Machine-learning estimates, not calculations

Within ML-predicted r²SCAN+rVV10, cubic TiNiSn (110) on a tetragonal CsAuCl3 (112) substrate is found to have an interfacial work of separation of 1.9 J m⁻².
Within ML-predicted r²SCAN+rVV10, tetragonal Ba2CaWO6 (001) on a tetragonal AlInP2 (001) [zincblende (100)] substrate is found to have an interfacial work of separation of 1.4 J m⁻².
Pnma YCuS2(100) on P63/m Ba4Ta2O9(10-10) was studied in ML-predicted r²SCAN+rVV10, where its interfacial work of separation equals 0.8 J m⁻².
tetragonal Ta2B (001) on a cubic Fe (110) substrate was studied in ML-predicted r²SCAN+rVV10, where its interfacial work of separation equals 5.2 J m⁻².